Estimated by a model fitted to DFT

Fd-3m C(100) on Fm-3m NiO(100) | ML-r²SCAN+rVV10 | work of separation W_sep: 1.93 J/m^2